Surrogate-model predictions for possibly hypothetical materials (not first-principles results):

ML-r²SCAN+rVV10 predicts that HgPAs (space group No. 156) has a transverse elastic wave velocity v_t of 1.37 km/s.

ML-r2SCAN meta-GGA gives WRh₅Zn₄ (space group No. 123) a transverse elastic wave velocity v_t of 2.67 km/s.

ML-r²SCAN+rVV10 gives MgMnGa₄S₈ (space group No. 5) a transverse elastic wave velocity v_t of 2.71 km/s.

ML-r2SCAN meta-GGA gives Ca₂Pt₄Zn₃Si (space group No. 115) a transverse elastic wave velocity v_t of 1.67 km/s.

ML-r²SCAN+rVV10 gives Sc2HgSe4 (space group Fd-3m) a transverse elastic wave velocity v_t of 1.87 km/s.

ML-r²SCAN+rVV10 gives C₁₁H₈N₄ (space group No. 11) a transverse elastic wave velocity v_t of 1.96 km/s.

ML-r2SCAN meta-GGA gives VFe₄In (space group No. 216) a transverse elastic wave velocity v_t of 3.17 km/s.

ML-r2SCAN meta-GGA gives Ca2FePt3Sn4 (space group P-4m2) a transverse elastic wave velocity v_t of 1.42 km/s.